Surrogate-model predictions

compound & method & remark & work of separation [J m⁻²] \\
\hline
Pm-3n Mo3Ga(111) on P-62m CaAgAs(0001) & estimated r²SCAN+rVV10 & this method failed a lab check: work of separation & 1.9 \\
Pm-3n V3Ge(111) on P63mc PbI2(0001) & estimated r²SCAN+rVV10 & this method failed a lab check: work of separation & 1 \\
ZnCN$_2$(100) [I$\bar{4}$2d]/GeTe(100) [Fm$\bar{3}$m] junction & estimated r²SCAN+rVV10 & - & 0.4 \\
LaCuO$_2$(01$\bar{1}$2) [R$\bar{3}$m]/CuGaS$_2$(101) [I$\bar{4}$2d] junction & estimated r²SCAN+rVV10 & - & 1 \\
Cu(111) [Fm$\bar{3}$m]/HfO$_2$(001) [P4$_2$/nmc] junction & estimated r²SCAN+rVV10 & this method failed a lab check: work of separation & 0.9 \\
V$_8$N(110) [P4$_2$/mnm]/Ti(10$\bar{1}$0) [P6$_3$/mmc] junction & estimated r²SCAN+rVV10 & - & 4.6 \\
GdSb(100) [Fm$\bar{3}$m]/GeO$_2$(100) [P4$_2$/mnm] junction & estimated r²SCAN+rVV10 & this method failed a lab check: work of separation & 1.3 \\
Re(0001)/Li$_2$CO$_3$(001) interface & estimated r²SCAN+rVV10 & this method failed a lab check: a work of adhesion's change between two substrates & 0.4 \\
PdGe(101) [Pnma]/Ru$_2$B$_3$(10$\bar{1}$2) [P6$_3$/mmc] junction & estimated r²SCAN+rVV10 & - & 3.1 \\
Zn(0001) on Mo5Si3(101) (W5Si3 structure) & estimated r²SCAN+rVV10 & this method has passed no lab check, and failed one on pairs that react & 2.8 \\
Pnma PdSi(101) on I4/mcm TlInSe2(100) & estimated r²SCAN+rVV10 & this method failed a lab check: work of separation & 0.7 \\
R-3m SrSn2As2(0001) on Pnnm PtGe2(110) & estimated r²SCAN+rVV10 & - & 0.7 \\
P6/mmm MgB2(10-11) on I4/mcm Pt3Ge(211) & estimated r²SCAN+rVV10 & - & 3 \\
GaP(110) [F$\bar{4}$3m]/SnTe(110) [Fm$\bar{3}$m] junction & estimated r²SCAN+rVV10 & - & 0.4 \\
Na$_2$O(111) [Fm$\bar{3}$m]/BaO$_2$H$_2$(001) [P2$_1$/c] junction & estimated r²SCAN+rVV10 & - & 0.8 \\
Nb$_3$B$_4$(001) [Immm]/Pd$_3$S(111) [Cmcm] junction & estimated r²SCAN+rVV10 & - & 4.6 \\
Zr$_5$Ge$_3$(0001) [P6$_3$/mcm]/Mg(0001) [P6$_3$/mmc] junction & estimated r²SCAN+rVV10 & - & 1.9 \\
Pt$_3$Ge(101) [I4/mcm]/Tc(0001) [P6$_3$/mmc] junction & estimated r²SCAN+rVV10 & - & 4.6 \\
Cr$_5$B$_3$(001) [I4/mcm]/Co$_2$FeSi(100) [Fm$\bar{3}$m] junction & estimated r²SCAN+rVV10 & - & 6.7 \\
VN(100) [Fm$\bar{3}$m]/ZrTe$_3$(001) [P2$_1$/m] junction & estimated r²SCAN+rVV10 & - & 0.8 \\
Pm-3n Mo3Si(110) on P-3m1 MgBr2(0001) & estimated r²SCAN+rVV10 & this method failed a lab check: work of separation & 0.6 \\
Pm-3m CoGa(110) on Fm-3m GeTe(110) & estimated r²SCAN+rVV10 & this method failed a lab check: work of separation & 1.9 \\
NdCd(100) [Pm$\bar{3}$m]/Ga$_2$AsP(001) [P$\bar{4}$m2] [zincblende (100)] junction & estimated r²SCAN+rVV10 & this method failed a lab check: work of separation & 2.9 \\
Ag$_2$ZnSiO$_4$(010) [Pc]/K$_2$SnCl$_6$(100) [Fm$\bar{3}$m] junction & estimated r²SCAN+rVV10 & - & 0.4 \\